Machine-learning estimates for materials that may not exist (not first-principles results)

GaSb/Al0.75Ga0.25Sb on InAs0.8125Sb0.1875(110) by ML-HSE06+SOC (remark: this method failed a lab check) => Ev(GaSb) - Ev(Al0.75Ga0.25Sb) 0.4 eV
InGaAs (In fraction 0.4375)–InAs heterointerface, pseudomorphic on InP(001) by ML-HSE06+SOC (remark: this method failed a lab check) => Ev(In0.4375Ga0.5625As) - Ev(InAs) -0.1 eV
In0.1875Ga0.8125As0.0625P0.9375/Si0.03125Ge0.96875 on GaSb(001) by ML-HSE06+SOC (remark: this method failed a lab check) => Ev(In0.1875Ga0.8125As0.0625P0.9375) - Ev(Si0.03125Ge0.96875) -0.6 eV
ZnMgTe (Zn fraction 0.4375)–CdMgTe (Cd fraction 0.5) heterointerface, pseudomorphic on InP(001) by ML-HSE06+SOC (remark: this method failed a lab check) => Ev(Zn0.4375Mg0.5625Te) - Ev(Cd0.5Mg0.5Te) -0.1 eV
Ge–GaAsP (P fraction 0.1875) heterointerface, pseudomorphic on InP(001) by ML-HSE06+SOC (remark: this method failed a lab check) => Ev(Ge) - Ev(GaAs0.8125P0.1875) 0.5 eV
In0.375Ga0.625As0.6875Sb0.3125–InAs heterointerface, pseudomorphic on GaSb(001) by ML-HSE06+SOC (remark: this method failed a lab check) => Ev(In0.375Ga0.625As0.6875Sb0.3125) - Ev(InAs) 0.4 eV
ZnSTe (Te fraction 0.5)–In0.25Al0.3125Ga0.4375As heterointerface, pseudomorphic on AlAs0.8125P0.1875(001) by ML-HSE06+SOC (remark: this method failed a lab check) => Ev(ZnS0.5Te0.5) - Ev(In0.25Al0.3125Ga0.4375As) -0.3 eV
Al0.6875Ga0.3125P0.375Sb0.625–GaAsP (P fraction 0.5) heterointerface, pseudomorphic on In0.15Ga0.85As(001) by ML-HSE06+SOC (remark: this method failed a lab check) => Ev(Al0.6875Ga0.3125P0.375Sb0.625) - Ev(GaAs0.5P0.5) 0.4 eV